Estimates, from a fitted model

Columns: ML-estimated Debye temperature [K]; ML-estimated formation enthalpy [eV/atom]; ML-estimated room-temperature thermal conductivity [W m⁻¹ K⁻¹]
GdSbO3 (space group Imma) is 320 -2.68 1.97
CeAu4Ge2 is 170 -0.43 10.2
Sr2CuTe0.56W0.44O6 is 400 -2.31 2.15
Tl0.9K0.1TmTe2 is 160 -1.15 0.80
rubidium cadmium phosphide RbCd4P3 is 220 -0.30 1.88
sodium manganese telluride Na2MnTe2 is 170 -0.88 1.37
Fe2Yb intermetallic is 270 -0.09 13.5
calcium phosphide Ca0.2P0.8 is 360 -0.60 3.05
terbium palladium selenide TbPdSe is 220 -1.38 9.1
LaY3.6Er0.4 intermetallic is 200 -0.06 6.7
NdMn13 is 390 -0.04 4.21
Sc5Ru4Pd2 intermetallic is 340 -0.71 77
V0.77Nb0.23 intermetallic is 330 -0.07 15.5
Fe2GeO5 is 540 -1.77 6.9
lithium vanadium telluride Li3VTe4 is 120 -0.69 1.71
Ge4Er2Mo3 is 360 -0.55 4.06
Zr11Ga6Ni2 is 320 -0.61 10.3
Sr4CdPt intermetallic is 170 -0.45 6.1
Ni0.444Cu0.156In0.24Sn0.16 (space group P63/mmc) is 280 -0.23 40.1
Mn2.4Fe0.6Sn intermetallic is 310 -0.06 4.22
SrFe2P1.8As0.2 is 390 -0.82 4.37
lithium sodium samarium antimonide Li1.5Na1.5SmSb2 is 260 -0.85 1.70
barium bismuth sulfide BaBiS is 160 -1.45 4.36
LuGa2Ni is 310 -0.67 23.2